These calculated values have been blurred a little, so none is exact

Within approximate HSE, an O-site vacancy paired with Sc replacing Hf in monoclinic HfO₂ (P2₁/c) is found to have a pairing energy for neutral defects (positive means attraction) of 3.75 eV.